Rough figures, taken from calculations and perturbed at random.

Using approximate DFT (r2SCAN), we find that the partition energy (inside In0.5Al0.5As less inside InP) for the C-for-As or C-for-P substitution at the heterointerface of In$_{0.5}$Al$_{0.5}$As on (001)-oriented InP (1.43×10¹⁴ atoms/cm²) is about -0.5 eV.
For the partition energy (inside Ge less inside Si0.25Ge0.75) for As in place of Ge or Si at the interface of Ge on Si0.25Ge0.75(001) (1.59×10¹⁴ per cm²) (remark: the alloy is an ordered stand-in), the approximate DFT (r2SCAN) value is 0.1 eV.
For the partition energy (inside Ge less inside Si) for F in an interfacial interstitial site of the Ge-on-Si(111) heterostructure (1.95×10¹⁴ atoms/cm²) (remark: another sort of site lies lower), the approximate hybrid DFT (HSE06) value is 0.15 eV.
The approximate DFT (r2SCAN) value of the partition energy (inside GaP less inside Si) for interstitial sodium at the interface of GaP grown on (001)-oriented silicon (1.69×10¹⁴ atoms/cm²) is 0.22 eV.
The short answer is that the approximate hybrid DFT (HSE06) partition energy (inside In0.25Ga0.75As less inside GaAs) for the Ge-for-Ga or Ge-for-In substitution at the heterointerface of In$_{0.25}$Ga$_{0.75}$As on (001)-oriented GaAs (1.56×10¹⁴ atoms/cm²) is -0.04 eV.
The value we adopt for the approximate DFT (r2SCAN) partition energy (inside Si0.5Ge0.5 less inside Ge) of interstitial fluorine at the interface of Si$_{0.5}$Ge$_{0.5}$ grown on (001)-oriented germanium (1.55×10¹⁴ atoms/cm²) (remark: the alloy is an ordered stand-in) is about -0.3 eV.
